Estimates, from a fitted model

For each compound: ML-estimated relative permittivity; ML-estimated band gap [electron-volts]; ML-estimated volume per atom [Å^3]
monoclinic Rb<sub>2</sub>LiLaBi<sub>2</sub>O<sub>6</sub> (P2<sub>1</sub>/c): 19.0, 2.96, 18.54